Surrogate-model predictions

Formula, Functional, Remark, Result
P63/mcm Nb5N6(0001) on Pm-3m VRh3(100), estimated r²SCAN+rVV10, -, interface separation energy 2.73 J m⁻²
film of MgAu (100) on V₆Si₅ (110), estimated r²SCAN+rVV10, -, interface separation energy 2.47 J m⁻²
film of Pt₂Ge₃ (100) on InSiTe₃ (0001), estimated r²SCAN+rVV10, this method failed a lab check: work of separation, interface separation energy 1.05 J m⁻²
film of Mo (110) on CoF₂ (110), estimated r²SCAN+rVV10, this method failed a lab check: work of separation, interface separation energy 1.38 J m⁻²
Ca (001)/corundum-type Al₂O₃ (0001) stack, estimated r²SCAN+rVV10, this method failed a lab check: a work of adhesion's change between two substrates, work of interfacial separation per unit area 1.78 J m⁻²
Ce(001) on NiSi2(110) (fluorite structure), estimated r²SCAN+rVV10, "this method has passed no lab check, and failed one on pairs that react", work of interfacial separation per unit area 3.32 J m⁻²
Fm-3m InTe(100) on I4/mmm TaNi2(001), estimated r²SCAN+rVV10, -, interface separation energy 2.34 J m⁻²
film of hexagonal MoS₂ (0001) on rhombohedral Ga₂O₃ (0001), estimated r²SCAN+rVV10, -, interface separation energy 0.44 J m⁻²
film of NbB (001) on CaI₂ (0001), estimated r²SCAN+rVV10, this method failed a lab check: work of separation, interface separation energy 0.33 J m⁻²
film of Pd₂Ge (101̄0) on NbRu (111), estimated r²SCAN+rVV10, -, interface separation energy 3.87 J m⁻²
Fm-3m KH(110) on P63/mmc InGaO3(11-20), estimated r²SCAN+rVV10, -, interface separation energy 1.41 J m⁻²
film of Ag (111) on CaHCl (001), estimated r²SCAN+rVV10, this method failed a lab check: work of separation, interface separation energy 0.37 J m⁻²
film of AuZn (111) on PtO₂ (010), estimated r²SCAN+rVV10, this method failed a lab check: work of separation, interface separation energy 3.02 J m⁻²
film of ZnSb (010) on KSnAs (101̄0), estimated r²SCAN+rVV10, -, interface separation energy 0.55 J m⁻²
film of hexagonal CdS (112̄0) on Sr₂SnS₄ (100), estimated r²SCAN+rVV10, -, interface separation energy 0.5 J m⁻²
film of InSbS₃ (001) on HfSe₂ (0001), estimated r²SCAN+rVV10, -, interface separation energy 0.18 J m⁻²